ML estimates for possibly hypothetical materials (not calculations).

formula, symmetry, theory, plasma frequency [eV]
Y2TaRh9, P4/mmm, ML-r2SCAN meta-GGA, 5.02